Estimated by a model fitted to DFT

At the ML-predicted r2SCAN+rVV10 level, the Pd(001)/IrO2(100) interface (remark: this method has passed no lab check, and failed one on pairs that react) shows a work of separation of 2.49 J/m².

According to ML-predicted r2SCAN+rVV10, ThGe(100) on top of BiOF(001) (remark: this method failed a lab check: work of separation) has a work of separation of 0.95 J/m².

At the ML-predicted r2SCAN+rVV10 level, Pd3B(001) on top of Ti5Al2C3(0001) shows a work of separation of 4.36 J/m².

According to ML-predicted r2SCAN+rVV10, PaN(100) on top of Bi2OS2(001) (remark: this method failed a lab check: work of separation) has a work of separation of 1.78 J/m².

At the ML-predicted r2SCAN+rVV10 level, LuMg(100) on top of YAg(111) shows a work of separation of 2.37 J/m².

According to ML-predicted r2SCAN+rVV10, NiSi(001) on top of VB(111) has a work of separation of 3.92 J/m².

According to ML-predicted r2SCAN+rVV10, I-42d CdSnAs2(100) on Pnnm RuAs2(101) has a work of separation of 1.4 J/m².

At the ML-predicted r2SCAN+rVV10 level, Zr2Ni(101) on top of Nb(111) shows a work of separation of 3.89 J/m².